Machine-learning estimates, not calculations

With estimated hybrid DFT (HSE06), we obtain for Hf on O's site next to interstitial H in HfO2 (space group Pca21) a pair binding energy (Hf$_{\mathrm{O}}$ (q = +2) + H$_{\mathrm{i}}$ (q = +1) ⇌ (Hf$_{\mathrm{O}}$–H$_{\mathrm{i}}$) (q = +3), positive = bound) of 0.69 eV. Calculations on migration of the N interstitial in monoclinic ZrO$_{2}$ (space group P2$_{1}$/c, monoclinic) (monoclinic, singly negative) with estimated DFT (r2SCAN) yield a migration barrier of 2.01 eV. Calculations on a defect pair of Si-site P and Si-site Sc in 3C-SiC with ML-estimated hybrid DFT (HSE06) yield a pair binding energy (neutral pair from neutral constituents, positive = bound) of 2.36 eV. Calculations on As on N's site next to Cu on Ga's site in wurtzite GaN (space group P63mc) with ML-hybrid DFT (HSE06) yield a pair binding energy (As$_{\mathrm{N}}$ (q = +1) + Cu$_{\mathrm{Ga}}$ (q = 0) ⇌ (As$_{\mathrm{N}}$–Cu$_{\mathrm{Ga}}$) (q = +1), positive = bound) of 1.66 eV.